Within ML-r²SCAN+rVV10, orthorhombic Gd4AsN2O in Cmcm is found to have an unscreened plasma energy of the conduction electrons of 2.20 eV.
Ir2CuAlB in P4/mmm was studied in ML-r2SCAN, where its unscreened plasma energy of the conduction electrons equals 4.65 eV.